Rough figures, taken from calculations and perturbed at random.

The predicted ΔE$_{seg}$ (bulk reference) for an amorphous Ti$_{0.50}$Si$_{0.50}$ contact on Si (sample 1) with S in place of the Si atom at site 2 in the film (adjacent to 5 Ti and 3 Si), using approximate r2SCAN (Ansatz, on VASP's structure), is about -1.7 eV.
Approximate HSE06 | vacancy-assisted diffusion of substitutional Cu on Be sites in wurtzite beryllium monoxide (P6$_3$mc, doubly negative, unpaired electrons: 1) | energy of the highest-lying transition state in which the impurity atom moves | about 0.23 eV
Modelling the interface of Ge on Si(111) with approximate r2SCAN, one finds that the valence band offset of Ge with respect to Si is 0.82 eV.
The entry for In$_{\mathrm{i}}$ diffusion in zinc-blende cadmium(II) telluride (F$\bar{4}$3m, triply positive) (remark: In r2SCAN a form with the displaced host atom further from the guest, or the host further rearranged, lies up to 0.6 eV below the lowest compact form) records the approximate HSE06 barrier to long-range migration in three dimensions as 1.59 eV.
Estimated barrier to long-range migration in three dimensions for Br$_{\mathrm{i}}$ diffusion in bixbyite scandium(III) oxide (Ia$\bar{3}$, singly positive) (approximate HSE06): about 1.78 eV.
